Compound & Symmetry & System & Functional & Migration barrier [eV] \\
\hline
Co16VY2 & R3m & diffusion of interstitial Co, path: the easiest & ML-r²SCAN on a learned potential's paths & 0.57 \\
Cs2HgPbSe4 & Pmn21 & diffusion of interstitial Cs, path: the easiest & ML-r²SCAN+rVV10 on a learned potential's paths & 0.20 \\